Hg2BeTe3 (space group Cmc21) by ML-r2SCAN, with HSE06's ε∞ => static ε<sub>r</sub> 15
I<sub>6</sub>KPa (space group R-3m, no. 166) by ML-r2SCAN+rVV10 => static ε<sub>r</sub> 8
GaSF (space group P41212) by ML-r²SCAN => static ε<sub>r</sub> 7
Al<sub>6</sub>Ga<sub>6</sub>O<sub>19</sub>Sr (space group P6<sub>3</sub>mc, no. 186) by ML-r²SCAN => static ε<sub>r</sub> 13